Properties predicted by machine learning for possibly hypothetical materials (not calculations):

ML-HSE06 run on orthorhombic Ca2BaO3 (space group Pnma, #62), (100)-oriented surface, from the bulk band edges finished: ionization energy = 4.42 eV
ML-r²SCAN run on ZnY2Se4 spinel, (111)-oriented surface, from the bulk band edges finished: ionization energy = 4.68 eV
ML-HSE06 run on LaVO4 (space group I41/amd), (100) surface, from the bulk band edges finished: ionization energy = 8.38 eV
ML-HSE06 run on tetragonal Cs2PdH4 (space group P42/mnm, #136), (102)-oriented surface, from the bulk band edges finished: ionization energy = 5.11 eV
ML-r2SCAN+U run on tetragonal SVO4 (space group I41md, #109), (110)-oriented surface, from the bulk band edges finished: ionization energy = 6.35 eV
ML-r²SCAN run on monoclinic Sr2Ca(BO3)2 (space group C2/m, #12), (001)-oriented surface, from the bulk band edges finished: ionization energy = 4.22 eV
ML-HSE06 run on tetragonal ThS2 (space group I-42d, #122), (001)-oriented surface, from the bulk band edges finished: ionization energy = 5.91 eV
ML-HSE06 run on Sb2Te3 (space group R-3m), (01-18) surface, from the bulk band edges finished: ionization energy = 4.59 eV
ML-HSE06 run on tetragonal BaAuTeF (space group P4/nmm, #129), (001)-oriented surface, from the bulk band edges finished: ionization energy = 5.23 eV
ML-r2SCAN+rVV10 run on cubic BaSe (space group Pm-3m, #221), (111)-oriented surface, from the bulk band edges finished: ionization energy = 4.05 eV
ML-HSE06 run on stannite Cu2CdGeS4, (001)-oriented surface, from the bulk band edges finished: ionization energy = 5.49 eV
ML-HSE06 run on monoclinic Ba2HoRuO6 (space group P21/c, #14), (10-1)-oriented surface, from the bulk band edges (remark: 4f levels left out) finished: ionization energy = 6.09 eV